Within an ML model of the study of a defect (r²SCAN, against HSE06's band edges), Liᵢ in scandium tantalate (space group P2/c) (remark: further charges may be stable) is found to have a ΔE_f of the defect at midgap under optimal growth conditions for its formation of -0.65 eV.
Interstitial Na in NaMnO2 (space group C2/c) (in the growth that favours it most) was studied in ML-r²SCAN with HSE06 band edges (remark: further charges may be stable), where its ΔH_f (E_F = E_VBM + E_g/2) equals 2.60 eV.
P on Te's site in Te7O6F30 (space group R-3) was studied in an ML model of the study of a defect (r²SCAN+rVV10, against HSE06's band edges, with one trapped carrier's self-interaction removed) (remark: further charges may be stable), where its ΔE_f of the defect at midgap under optimal growth conditions for its formation equals 2.25 eV.
Within ML-r²SCAN with HSE06 band edges, V(Au) in Ga₃AuN₄ (space group P4₃32) (at the allowed chemical potentials that minimize its formation energy) (remark: further charges may be stable) is found to have a ΔH_f (E_F = E_VBM + E_g/2) of 2.37 eV.
Within ML-r²SCAN with HSE06 band edges, Sc(In) in CaInF₅ (space group C2/c) (at the allowed chemical potentials that minimize its formation energy) (remark: further charges may be stable) is found to have a ΔH_f (E_F = E_VBM + E_g/2) of -0.18 eV.
Within ML-r²SCAN with HSE06 band edges, V(Bi) in silver bismuth selenide (space group R3̄m) (at the allowed chemical potentials that minimize its formation energy) (remark: further charges may be stable) is found to have a ΔH_f (E_F = E_VBM + E_g/2) of 0.37 eV.
Within ML-r²SCAN with HSE06 band edges, Mg on Bi's site in Bi2CuSbO6 (space group P21/c) (in the growth that favours it most) (remark: further charges may be stable) is found to have a ΔH_f (E_F = E_VBM + E_g/2) of 0.44 eV.
Within ML-r²SCAN with HSE06 band edges, Zr(Mg) in MgZrS₃ (space group Pnma) (at the allowed chemical potentials that minimize its formation energy) (remark: further charges may be stable) is found to have a ΔH_f (E_F = E_VBM + E_g/2) of -0.83 eV.
Within ML-r²SCAN with HSE06 band edges, Hᵢ in BaAs₂O₆ (space group C2/c) (at the allowed chemical potentials that minimize its formation energy) (remark: further charges may be stable) is found to have a ΔH_f (E_F = E_VBM + E_g/2) of 0.45 eV.
Within ML-r²SCAN+rVV10 with HSE06 band edges, V(In) in HgIn₄Sb₄Te (space group R3m) (at the allowed chemical potentials that minimize its formation energy) (remark: further charges may be stable) is found to have a ΔH_f (E_F = E_VBM + E_g/2) of 1.94 eV.
Within ML-r²SCAN+rVV10 with HSE06 band edges, Sb vacancy in InAl3Sb4 (space group P-43m) (in the growth that favours it most) (remark: further charges may be stable) is found to have a ΔH_f (E_F = E_VBM + E_g/2) of 3.01 eV.
Cr(Al) in Ba₃Al₃As₅ (space group R3̄c) (at the allowed chemical potentials that minimize its formation energy) was studied in ML-r²SCAN+rVV10 with HSE06 band edges (remark: further charges may be stable), where its ΔH_f (E_F = E_VBM + E_g/2) equals 0.61 eV.
Within ML-r²SCAN with HSE06 band edges, Ce(Li) in Li₂GeTeO₆ (space group R3) (at the allowed chemical potentials that minimize its formation energy) (remark: further charges may be stable) is found to have a ΔH_f (E_F = E_VBM + E_g/2) of 2.36 eV.
N(O) in Ti₂Sn₃O₁₀ (space group Cmm2) was studied in an ML model of the study of a defect (r²SCAN, against HSE06's band edges) (remark: further charges may be stable), where its ΔE_f of the defect at midgap under optimal growth conditions for its formation equals 2.83 eV.
Caᵢ in CaUNbO₆ (space group P4̄2₁c) (at the allowed chemical potentials that minimize its formation energy) was studied in ML-r²SCAN with HSE06 band edges (remark: further charges may be stable), where its ΔH_f (E_F = E_VBM + E_g/2) equals 1.88 eV.
Within ML-r²SCAN+rVV10 with HSE06 band edges, Li(Se) in zirconium triselenide (space group P2₁/m) (at the allowed chemical potentials that minimize its formation energy) (remark: further charges may be stable) is found to have a ΔH_f (E_F = E_VBM + E_g/2) of 1.20 eV.
In(Li) in LiIn₂PS₂ (space group I4̄m2) (at the allowed chemical potentials that minimize its formation energy) was studied in ML-r²SCAN with HSE06 band edges (remark: further charges may be stable), where its ΔH_f (E_F = E_VBM + E_g/2) equals -0.44 eV.
Within ML-r²SCAN with HSE06 band edges, Br(O) in lithium orthotantalate (space group P1) (at the allowed chemical potentials that minimize its formation energy) (remark: further charges may be stable) is found to have a ΔH_f (E_F = E_VBM + E_g/2) of 0.93 eV.
Y(La) in LaMg₃Bi₃ (space group R3̄) (at the allowed chemical potentials that minimize its formation energy) was studied in ML-r²SCAN+rVV10 with HSE06 band edges (remark: further charges may be stable), where its ΔH_f (E_F = E_VBM + E_g/2) equals 0.07 eV.
Within ML-r²SCAN with HSE06 band edges, Liᵢ in rock-salt potassium hydride (at the allowed chemical potentials that minimize its formation energy) (remark: further charges may be stable) is found to have a ΔH_f (E_F = E_VBM + E_g/2) of 0.06 eV.
Within an ML model of the study of a defect (r²SCAN, against HSE06's band edges), Liᵢ in Cu₂GeSiSe₄ (space group I4̄) (remark: further charges may be stable) is found to have a ΔE_f of the defect at midgap under optimal growth conditions for its formation of 1.25 eV.
Auᵢ in NiCrTiS₄ (space group Cm) (at the allowed chemical potentials that minimize its formation energy) was studied in ML-r²SCAN+rVV10 with HSE06 band edges (remark: further charges may be stable), where its ΔH_f (E_F = E_VBM + E_g/2) equals 1.73 eV.
O(F) in SrCuSF (space group P4/nmm) (at the allowed chemical potentials that minimize its formation energy) was studied in ML-r²SCAN with HSE06 band edges (remark: further charges may be stable), where its ΔH_f (E_F = E_VBM + E_g/2) equals -0.11 eV.
Naᵢ in beryllium carbonate (space group P4̄2₁m) was studied in an ML model of the study of a defect (r²SCAN, against HSE06's band edges) (remark: further charges may be stable), where its ΔE_f of the defect at midgap under optimal growth conditions for its formation equals 2.99 eV.